Learned estimates of DFT results (not first-principles results).

PaBiO4 [I41/amd] by ML-hybrid DFT (HSE06) -> net magnetization 0.000 Bohr magnetons per atom
Rb2KRuOF5 [I4mm] by ML-DFT (r2SCAN) -> net magnetization 0.002 Bohr magnetons per atom
BaZr4Ir [C2/m] by ML-DFT (r2SCAN) -> net magnetization 0.001 Bohr magnetons per atom
Zr4Al [P63mc] by ML-DFT (r2SCAN) -> net magnetization 0.000 Bohr magnetons per atom